Estimated by a model fitted to DFT

When Pm-3m YbHg(100) on Ibam Ti6Ge5(010) is calculated with surrogate r2SCAN+rVV10, the work of separation (WoS) is 2.3 J/m2.

We ran surrogate r2SCAN+rVV10 on ScNiBi (110)/Cu$_{3}$TaS$_{4}$ (110) and found that its work of separation (WoS) is 1.2 J/m2.

When Nb (110)/ZnGa$_{2}$O$_{4}$ (110) is calculated with surrogate r2SCAN+rVV10 (remark: this method failed a lab check: work of separation), the work of separation (WoS) is 3.1 J/m2.

When Fm-3m YB12(111) on P63/mmc MoS2(0001) is calculated with surrogate r2SCAN+rVV10 (remark: this method failed a lab check: work of separation), the work of separation (WoS) is 0.7 J/m2.

We ran surrogate r2SCAN+rVV10 on Ag$_{3}$Sn (100)/Zr (0001) and found that its work of separation (WoS) is 2.8 J/m2.

We ran surrogate r2SCAN+rVV10 on TiGa$_{3}$ (001)/AlGaN$_{2}$ (100) [wurtzite (11-20)] (remark: this method failed a lab check: work of separation) and found that its work of separation (WoS) is 2.9 J/m2.

When BaAgSb (10-12)/ZnF$_{2}$ (100) is calculated with surrogate r2SCAN+rVV10, the work of separation (WoS) is 0.9 J/m2.

When hexagonal BN (0001)/MgV$_{2}$O$_{6}$ (001) is calculated with surrogate r2SCAN+rVV10, the work of separation (WoS) is 0.3 J/m2.

We ran surrogate r2SCAN+rVV10 on Fddd TiGe2(010) on Fm-3m La(100) and found that its work of separation (WoS) is 2.5 J/m2.

We ran surrogate r2SCAN+rVV10 on PbSe (110)/rhombohedral LaAlO$_{3}$ (10-14) and found that its work of separation (WoS) is 0.7 J/m2.

When LaSe (100)/TiB$_{2}$ (10-12) is calculated with surrogate r2SCAN+rVV10, the work of separation (WoS) is 2.2 J/m2.

We ran surrogate r2SCAN+rVV10 on CeO$_{2}$ (111)/MgBr$_{2}$ (0001) and found that its work of separation (WoS) is 0.3 J/m2.

We ran surrogate r2SCAN+rVV10 on Hf (10-10)/MgCl$_{2}$ (0001) (remark: this method failed a lab check: work of separation) and found that its work of separation (WoS) is 0.5 J/m2.

When Ag$_{2}$F (01-11)/Cr$_{2}$AlC (10-10) is calculated with surrogate r2SCAN+rVV10, the work of separation (WoS) is 1.8 J/m2.

We ran surrogate r2SCAN+rVV10 on Hf (0001)/RuTe$_{2}$ (111) (remark: this method failed a lab check: work of separation) and found that its work of separation (WoS) is 3 J/m2.

We ran surrogate r2SCAN+rVV10 on P63/mmc Sm(0001) on F-43m ZnSe(110) (remark: this method failed a lab check: work of separation) and found that its work of separation (WoS) is 1.8 J/m2.